Estimated by a model fitted to DFT

Task: estimate the ML-DFT-HSE06 result for the C(O)–S(O) complex in ferroelectric orthorhombic hafnium oxide (remark: shallow levels aren't counted).
Answer: transition level above valence band (+6/+4) 2.56 eV

Task: estimate the estimated DFT-HSE06 result for the Si(C)–Zn(C) complex in 4H-silicon carbide (P63mc) (remark: shallow levels aren't counted).
Answer: transition level above valence band (0/-1) 1.68 eV

Task: estimate the estimated DFT-HSE06 result for interstitial Li adjacent to interstitial vanadium in quartz (silica) (P3221) (remark: shallow levels aren't counted).
Answer: transition level above valence band (+1/0) 5.15 eV

Task: estimate the surrogate DFT-HSE06 result for Hf on Al's site next to Na on Al's site in α-Al2O3 (R-3c).
Answer: binding energy (positive if they attract) (Fermi level at the valence band's top) -0.15 eV

Q: What does estimated DFT-HSE06 give for P migration by the interstitial mechanism in Ge (Fd-3m) (diamond-cubic, charge 0)?
A: The migration barrier is 0.53 eV.

Task: estimate the ML-predicted DFT-r2SCAN result for interstitial Cl diffusion in tungsten disulfide (P63/mmc) (bulk 2H, singly negative).
Answer: migration barrier 0.88 eV

Task: estimate the ML-predicted DFT-HSE06 result for the Cu(Sc)–Nb(Sc) complex in cubic scandium oxide.
Answer: binding energy (positive if they attract) (between neutral defects) 4.85 eV

Q: What does ML-DFT-r2SCAN give for interstitial Cr diffusion in carbon (Fd-3m) (diamond-cubic, net charge 0)?
A: The migration barrier is 2.79 eV.

Task: estimate the estimated DFT-HSE06 result for S on O's site next to a vacancy of O in bixbyite In2O3 (Ia-3) (remark: shallow levels aren't counted).
Answer: transition level below conduction band (+4/+2) 1.65 eV

Q: What does ML-predicted DFT-HSE06 give for O on Se's site next to Zn on W's site in 2H-WSe2 (P63/mmc) (remark: shallow levels aren't counted)?
A: The transition level above valence band (0/-1) is 0.37 eV.

Task: estimate the surrogate DFT-HSE06 result for the Sr(La)–Cl(i) complex in hexagonal lanthanum oxide (remark: shallow levels aren't counted).
Answer: transition level below conduction band (+1/0) 4.62 eV

Q: What does ML-DFT-HSE06 give for the Ba(Al)–C(N) complex in aluminum nitride?
A: The binding energy (positive if they attract) (Ba_Al(-1) + C_N(-1) → Ba_Al–C_N(-2)) is -0.81 eV.